Tb2Sc3Rh4 [P2/c, no. 13] | ML-r²SCAN | bulk modulus: 106 GPa